Machine-learning estimates for possibly hypothetical materials (not calculations).

Q: What does ML-RPBE give for the (001) surface of Co2CrSb in P4/nmm?
A: The O adsorption energy (RPBE) is 1.49 eV.

Task: estimate the ML-r2SCAN result for Y10Mn3In5Co2Ag2 in No. 28.
Answer: ρ(300 K) 121 μΩ·cm

Q: What does ML-r²SCAN+rVV10 give for CsRb7Li8Br16 in No. 63 (remark: without LO-TO splitting)?
A: The ω_max(Γ) is 389 cm⁻¹.

Task: estimate the ML-r2SCAN result for Ca3Tl2(SeO3)6 in No. 167.
Answer: hole effective mass m_p* 12.6 m0

Task: estimate the ML-r2SCAN result for Zr2Ni5Au16 in No. 1.
Answer: bulk modulus K 157 GPa

Task: estimate the ML-r²SCAN+U result for BaCo2GeO6 in R-3c.
Answer: formation energy from the elements -1.86 eV atom⁻¹

Task: estimate the ML-HSE06+SOC result for Mg0.1875Zn0.8125O/In0.1875Al0.6875Ga0.125N on ZnO(0001) (remark: this method failed a lab check).
Answer: VBO (Mg0.1875Zn0.8125O relative to In0.1875Al0.6875Ga0.125N) 0.16 eV

Q: What does ML-r2SCAN give for non-crystalline Sn0.75Te0.19Si0.06O2 (remark: a learned potential made the glass)?
A: The static relative permittivity ε_r is 14.5.

Q: What does ML-r2SCAN give for La2MnNi3 in No. 166?
A: The plasma energy is 3.06 eV.

Q: What does ML-r2SCAN give for the (110) surface of Ag6SnHg3Ge2S12 in No. 46?
A: The surface energy σ is 0.29 J/m^2.

Task: estimate the ML-r²SCAN+rVV10 result for a neutral S vacancy in Cs2Ag2ZrS4 in C222 (S-rich).
Answer: defect formation enthalpy ΔH_f 3.36 eV

Q: What does ML-r2SCAN give for K4Mg8Zn9Sn2 in No. 1?
A: The bulk modulus K is 27.8 GPa.